Properties predicted by machine learning for materials that may not exist (not first-principles results):

Calculations on 1L-arsenene in contact with Ag(100) with ML-r2SCAN+rVV10 with HSE06 band edges (remark: this method failed a lab check) yield a φBn of 0.55 eV.

Calculations on monolayer PtS2 on ZrN(100) with ML-r2SCAN+rVV10 with HSE06 band edges (remark: this method failed a lab check) yield a φBn of 0.90 eV.

Calculations on 1L-antimonene in contact with NiSi2(111) with ML-r2SCAN+rVV10 with HSE06 band edges (remark: this method failed a lab check) yield a φBn of 0.89 eV.

Calculations on 1L-PbI2 in contact with TaC(100) with ML-r2SCAN+rVV10 with HSE06 band edges (remark: this method failed a lab check) yield a φBn of -0.49 eV.

Calculations on 1L-HfSe2 in contact with ZrSiS with ML-r2SCAN+rVV10 with HSE06 band edges (remark: this method failed a lab check) yield a φBn of 0.28 eV.

Calculations on 1L-PtSe2 in contact with Sc(0001) with ML-r2SCAN+rVV10 with HSE06 band edges (remark: this method failed a lab check) yield a φBn of 1.38 eV.

Calculations on 1L-MoS2 in contact with Cu3Au(111) with ML-r2SCAN+rVV10 with HSE06 band edges (remark: this method failed a lab check) yield a φBn of 0.50 eV.

With ML-r2SCAN+rVV10 with HSE06 band edges, we obtain for 1L-HfS2 in contact with Pb(111) (remark: this method failed a lab check) a φBn of 0.25 eV.

Calculations on 1L-antimonene in contact with Pd(100) with ML-r2SCAN+rVV10 with HSE06 band edges (remark: this method failed a lab check) yield a φBn of 1.02 eV.

Calculations on 1L-PbI2 in contact with Sb(01-12) with ML-r2SCAN+rVV10 with HSE06 band edges (remark: this method failed a lab check) yield a φBn of -0.01 eV.

With ML-r2SCAN+rVV10 with HSE06 band edges, we obtain for 1L-ZrNCl in contact with Nb2CS2 (remark: this method failed a lab check) a φBn of 1.11 eV.

With ML-r2SCAN+rVV10 with HSE06 band edges, we obtain for 1L-SnS2 in contact with Cu(111) (remark: this method failed a lab check) a φBn of 0.25 eV.

Calculations on 1L-GaSe in contact with WSi2(110) with ML-r2SCAN+rVV10 with HSE06 band edges (remark: this method failed a lab check) yield a φBn of 0.68 eV.

Calculations on 1L-MoSSe (Se side down) in contact with Mo(110) with ML-r2SCAN+rVV10 with HSE06 band edges (remark: this method failed a lab check) yield a φBn of 0.88 eV.

Calculations on 1L-MoSSe (S side down) in contact with RhTe2 with ML-r2SCAN+rVV10 with HSE06 band edges (remark: this method failed a lab check) yield a φBn of 0.59 eV.

Calculations on monolayer MoTe2 on PtTe with ML-r2SCAN+rVV10 with HSE06 band edges (remark: this method failed a lab check) yield a φBn of 0.96 eV.

With ML-r2SCAN+rVV10 with HSE06 band edges, we obtain for 1L-Bi2Te3 in contact with RuO2(110) (remark: this method failed a lab check) a φBn of -0.15 eV.

With ML-r2SCAN+rVV10 with HSE06 band edges, we obtain for monolayer GaTe on Ru(11-20) (remark: this method failed a lab check) a φBn of 0.88 eV.

With ML-r2SCAN+rVV10 with HSE06 band edges, we obtain for 1L-SnSe in contact with VS2 (remark: this method failed a lab check) a φBn of 1.51 eV.

With ML-r2SCAN+rVV10 with HSE06 band edges, we obtain for 1L-ZrNCl in contact with Rh(111) (remark: this method failed a lab check) a φBn of 0.25 eV.

Calculations on 1L-PtSe2 in contact with Al(100) with ML-r2SCAN+rVV10 with HSE06 band edges (remark: this method failed a lab check) yield a φBn of 0.94 eV.

With ML-r2SCAN+rVV10 with HSE06 band edges, we obtain for 1L-WSi2N4 in contact with IrO2(110) (remark: this method failed a lab check) a φBn of 2.16 eV.

Calculations on 1L-PbI2 in contact with AuAl2(111) with ML-r2SCAN+rVV10 with HSE06 band edges (remark: this method failed a lab check) yield a φBn of -0.15 eV.

Calculations on 1L-GaS in contact with Bi(0001) with ML-r2SCAN+rVV10 with HSE06 band edges (remark: this method failed a lab check) yield a φBn of 0.48 eV.